Al4C3 (R-3m), interstitial H, in the growth that favours it most by ML-r2SCAN with HSE06 band edges (remark: further charges may be stable) → formation energy with the Fermi level at midgap 1.40 eV
melt-quenched amorphous (WO3)0.419(Al2O3)0.163(HfO2)0.244(GeO2)0.174 by ML-r2SCAN with HSE06's shift (remark: a learned potential made the glass; this method failed a lab check) → predicted Tauc-plot optical bandgap 4.32 eV
melt-quenched amorphous Mo73Hf15N12 by ML-r2SCAN (remark: a learned potential made the glass) → energy of formation 0.02 eV atom⁻¹
Al0.375Ga0.625As/In0.5Ga0.5P on GaAs(001) by ML-HSE06+SOC (remark: this method failed a lab check) → barrier height for holes going from Al0.375Ga0.625As to In0.5Ga0.5P 0.27 eV
CaLaAlO4 (I4mm) by ML-DD-RSH-CAM with spin-orbit coupling → predicted VBM–CBM gap 5.85 eV
ZnTe/In0.625Ga0.375As0.8125Sb0.1875 on InP(001) by ML-HSE06+SOC (remark: this method failed a lab check) → barrier height for holes going from ZnTe to In0.625Ga0.375As0.8125Sb0.1875 -0.19 eV
Ca8AuAs5 (R3) by ML-HSE06 → predicted VBM–CBM gap 1.71 eV
ScAuZn2 (331) (F-43m, cubic) by ML-r2SCAN → WF 4.00 eV
RuB2/CdZnTe2(110) stack by ML-r2SCAN → areal energy density of the interface 1.49 J m⁻²
SrGd2Ga2Te3O16 (I4, tetragonal) by ML-HSE06, on the structure from r2SCAN+U+rVV10 → high-frequency dielectric constant 3.72
ZnGeAsP (Cc), Yb on Zn's site, in the growth that favours it most by ML-r2SCAN with HSE06 band edges (remark: further charges may be stable) → formation energy with the Fermi level at midgap 2.15 eV
Ag2CdSiTe4 (Pmn2_1, orthorhombic), Ag–Cd antisite pair, charge: 0 by ML-r2SCAN → total energy change on exchanging the positions of two nearby atoms 0.13 eV
Mg8SbAs7 (F-43m, cubic) by ML-r2SCAN → ε_elec from r2SCAN 8.2
Nb(110)/single-layer PbI2 by ML-r2SCAN+rVV10 with HSE06 band edges (remark: this method failed a lab check) → Schottky barrier to the conduction band 1.08 eV
BaSiO3 (001) (Pnma, orthorhombic), from the bulk band edges by ML-r2SCAN → ionization energy 5.50 eV
Bi(0001)/single-layer GaTe by ML-r2SCAN+rVV10 → ideal work of separation (unrelaxed) 0.23 J m⁻²